Estimated by a model fitted to DFT

At the surrogate r2SCAN+rVV10 level, palladium(110)/copper(100) shows a work of separation (WoS) of 3.41 J/m2. At the surrogate r2SCAN+rVV10 level, Fm-3m Pd(100) on Pnma IrGe(011) shows a work of separation (WoS) of 3.23 J/m2. According to surrogate r2SCAN+rVV10, LaRh(111)/titanium hydride (112) has a work of separation (WoS) of 2.21 J/m2. At the surrogate r2SCAN+rVV10 level, Pm-3m LiTl(110) on P4/nmm AgLaOS(001) (remark: this method failed a lab check: work of separation) shows a work of separation (WoS) of 1.67 J/m2. At the surrogate r2SCAN+rVV10 level, P63/mmc Cd(0001) on Im-3m Nb(110) shows a work of separation (WoS) of 2.55 J/m2. At the surrogate r2SCAN+rVV10 level, I4/m Ti5Te4(110) on I-42m Cu2CdGeTe4(110) (remark: this method failed a lab check: work of separation) shows a work of separation (WoS) of 0.81 J/m2. According to surrogate r2SCAN+rVV10, niobium-tin(110)/NiSi3P4(102) (remark: this method failed a lab check: work of separation) has a work of separation (WoS) of 4.62 J/m2. At the surrogate r2SCAN+rVV10 level, Pm-3m LaSn3(111) on Fm-3m Ag(111) shows a work of separation (WoS) of 1.63 J/m2. According to surrogate r2SCAN+rVV10, P63/mmc Os(10-11) on Pm-3m HoTl(100) has a work of separation (WoS) of 4.22 J/m2. According to surrogate r2SCAN+rVV10, TiRu(100)/antimony telluride (0001) (remark: this method failed a lab check: work of separation) has a work of separation (WoS) of 2.53 J/m2. At the surrogate r2SCAN+rVV10 level, zirconium monosilicide (010)/KGa3(112) (remark: this method failed a lab check: work of separation) shows a work of separation (WoS) of 1.73 J/m2. According to surrogate r2SCAN+rVV10, Nb5B6(010)/Cd2GeAs4(001) (remark: this method failed a lab check: work of separation) has a work of separation (WoS) of 2.58 J/m2. According to surrogate r2SCAN+rVV10, hafnium ditelluride (0001)/Mn2Au(001) has a work of separation (WoS) of 1.17 J/m2. At the surrogate r2SCAN+rVV10 level, iridium monosilicide (011)/calcium metaantimonate (10-11) (remark: this method failed a lab check: work of separation) shows a work of separation (WoS) of 2.32 J/m2. According to surrogate r2SCAN+rVV10, diplatinum silicide (112)/cubic lanthanum(111) has a work of separation (WoS) of 3.76 J/m2. At the surrogate r2SCAN+rVV10 level, I4/mmm Sr2TiO4(001) on P-4m2 Ga2AsP(100) [zincblende (110)] shows a work of separation (WoS) of 0.92 J/m2.